To the reader: each result here is what a machine-learned model estimates the named functional would give, not a calculation or measurement. Some random noise has been added.

Going by ML-predicted r2SCAN, the relaxed separation energy per unit area for rutile-type GeO2(101) covered first with 6.5e14 atoms/cm² of F and then with Ag(111) (remark: not checked against measurements) should be 1.59 J/m².
Within the ML-predicted HSE06 approximation, the association energy (energy released on pairing, with all species neutral) for interstitial Hf with Ga on a host lattice site as its nearest neighbour in diamond takes the value 5.5 eV.
For the Fe_i defect located at the Si(111)/VGe2 boundary (remark: an idealized interface), the dopant segregation energy (best interface site relative to the semiconductor interior, negative if the interface is preferred) expected from ML-predicted r2SCAN is about -2.6 eV.
The predicted neutral-state binding energy for SiGe, ordered as zinc blende (the real alloy is random) containing the Na_i defect and O on the Si sublattice as nearest neighbours, using ML-predicted HSE06, is 1.8 eV.
The entry for the vacancy-centred Bi2V cluster in Si (Fd-3m) with interstitial Fe attached records the ML-predicted HSE06 capture energy (drop in energy on adding one neutral interstitial to the neutral cluster) as about 2.2 eV.
The ML-predicted r2SCAN+rVV10 functional places the relaxed work of separation (cost per unit area of detaching the film, with the impurity on the more favourable face) for the NiAl(110)/α-MoB-type MoB(110) interface after the addition of 7.2e14 O atoms per square centimetre (remark: this method has passed no lab check, and failed one on pairs that react) at 1.8 J/m².
For interstitial Cr next to Na on the Ge sublattice in SiGe (F-43m), the neutral-pair binding energy (positive when the pair is more stable than its separate neutral parts) at the ML-predicted HSE06 level of theory is 2.44 eV.
The ML-predicted HSE06 number for the cluster binding energy (isolated neutral vacancy and dopants minus the neutral cluster) of a dopant-vacancy complex of composition C2AsV in Ge is about 1.8 eV.
The ML-predicted r2SCAN value of the interface segregation energy for NiSi on Ge(110) with an extra F atom between lattice sites at the interface (remark: an idealized interface) is about -1.07 eV.
